These calculated values have been blurred a little, so none is exact

{"formula": "SiC", "sg": "F-43m", "case": "Sb_Si-V_Si pair [0], 3C, unpaired electrons: 1", "xc": "approximate HSE06", "diffusion barrier (in all three dimensions) [eV]": 4.71}
{"formula": "sinoite (Si2N2O)", "case": "empty Si lattice site immediately neighbouring the N monovacancy", "xc": "approximate HSE06", "remark": "v_N–v_Si(-1) can rearrange into a lower defect; v_N–v_Si(-2) can rearrange into a lower defect; v_N–v_Si can rearrange into a lower defect", "E(-1/-2) − E_VBM [eV]": 3.59}
{"formula": "ZrO2", "case": "N(O) diffusing via V(O) in the +1 charge state, monoclinic", "xc": "approximate r2SCAN", "activation energy for migration (within the (1 0 0) plane) [eV]": 1.98}
{"formula": "monoclinic HfO2", "sg": "P21/c", "case": "Sr atom occupying a Hf site next to an extra, interstitial Cu atom", "xc": "approximate HSE06", "transition level above valence band (0/-1) [eV]": 3.37}